ML-r²SCAN gives PdAgSbS3 (P2_12_12_1) an electronic permittivity by r2SCAN of 11.9.

ML-r²SCAN gives SrAl2O4 (strontium aluminate) (R-3m) an electronic permittivity by r2SCAN of 2.75.

ML-r²SCAN gives CaTi2FeO6 (calcium titanium iron oxide) (Pmc2_1) an electronic permittivity by r2SCAN of 6.61.

ML-HSE06, on the structure from r²SCAN predicts that cuspidine-type Ga2Gd4O9 has an electronic permittivity of 3.58.

ML-PBEsol+U gives CoMgTeO6 (P4_2nm) an electronic permittivity of 9.5.

ML-r²SCAN predicts that Ba3Ti14PbO32 (barium titanium lead oxide) (R-3) has an electronic permittivity of 6.01.

ML-r²SCANh predicts that Gd2MoO6 (gadolinium molybdenum oxide) (P4_2/mnm) has an electronic permittivity of 4.77.

ML-HSE predicts that RbCaP3O9 (R32) has an electronic permittivity of 2.24.

ML-r²SCAN gives Cs7NaFe32Te32 (cesium sodium iron telluride) (C2) an electronic permittivity by r2SCAN of 10.2.

ML-HSE gives C4H5LiO2 (C2/c) an electronic permittivity of 2.50.

ML-HSE gives WNa4Se4S (P4/nmm) an electronic permittivity of 4.49.

ML-r²SCAN gives SnHf2Ba2CO10 (P-1) an electronic permittivity of 3.57.

ML-r²SCAN predicts that Ga4SrAs2O12 (I4/m) has an electronic permittivity of 3.67.

ML-r²SCAN and HSE06 gives Sr2Mg7O9 (P-1) an electronic permittivity of 3.04.

ML-HSE gives N2MgGe (P-43m) an electronic permittivity of 4.63.

ML-r²SCAN predicts that Si2CN4 (Aea2) has an electronic permittivity of 3.28.

ML-r²SCAN gives Sr2CaP2 (strontium calcium phosphide) (Pnma) an electronic permittivity of 6.63.

ML-r²SCAN predicts that W16Zr7SbO64 (R3) has an electronic permittivity of 3.46.

ML-HSE predicts that Tl2Sn2S3 (C2/c) has an electronic permittivity of 10.0.

ML-HSE06, on the structure from r²SCAN+U gives SrLa4Cr4Cu3O16 (P-1) an electronic permittivity of 5.23.

ML-r²SCAN predicts that Al4PbCaSi4O16 (P-3) has an electronic permittivity by r2SCAN of 2.74.

ML-HSE gives K3BeF5 (potassium beryllium fluoride) (I4/mcm) an electronic permittivity of 1.89.

ML-r²SCAN gives ordered Sc0.25Al0.75N (Cm) an electronic permittivity by r2SCAN of 4.78.

ML-HSE gives FeIrTa2O8 (iron iridium tantalum oxide) (Imm2) an electronic permittivity of 6.08.